Machine-learning estimates, not calculations

When Fm-3m Pt(100) on Pm-3m YB6(111) is calculated with estimated r2SCAN+rVV10, the separation work is 3.76 J/m^2.